Surrogate-model predictions

CuZn(110)/fluorite-structured SrF2(111) by ML-estimated r2SCAN+rVV10 (remark: this method failed a lab check: a work of adhesion's change between two substrates) => W_sep 0.39 J/m²
monoclinic LaTaO4(100) on top of tetragonal SrMoO4(001) by ML-estimated r2SCAN+rVV10 => W_sep 0.79 J/m²
orthorhombic Nb3B4(001) on top of trigonal Pr2O3(0001) by ML-estimated r2SCAN+rVV10 (remark: this method failed a lab check: work of separation) => W_sep 2.1 J/m²
K(110)/wurtzite-structured ZnO(10−10) by ML-estimated r2SCAN+rVV10 (remark: this method failed a lab check: a work of adhesion's change between two substrates) => W_sep 0.78 J/m²
orthorhombic Rh2O3(100) on top of orthorhombic Sb2S3(100) by ML-estimated r2SCAN+rVV10 => W_sep 1.11 J/m²
cubic LaRh2(100) on top of cubic ZrMo2(100) by ML-estimated r2SCAN+rVV10 => W_sep 5.06 J/m²
monoclinic MoO2(010) on top of cubic CaS(100) by ML-estimated r2SCAN+rVV10 (remark: this method failed a lab check: work of separation) => W_sep 0.59 J/m²
rhombohedral AgScO2(0001) on top of cubic ZnS(110) by ML-estimated r2SCAN+rVV10 => W_sep 0.9 J/m²
tetragonal Nb4N5(100) on top of chalcopyrite CuInTe2(001) by ML-estimated r2SCAN+rVV10 (remark: this method failed a lab check: work of separation) => W_sep 1.48 J/m²
orthorhombic SrCO3(001) on top of orthorhombic Ge2ON2(100) by ML-estimated r2SCAN+rVV10 => W_sep 1.62 J/m²
Immm Ti3B4(001) on Pnma CsPbBr3(010) by ML-estimated r2SCAN+rVV10 (remark: this method failed a lab check: work of separation) => W_sep 1.31 J/m²
scheelite-type CaZnF4(101) on top of cubic InAs(110) by ML-estimated r2SCAN+rVV10 => W_sep 0.72 J/m²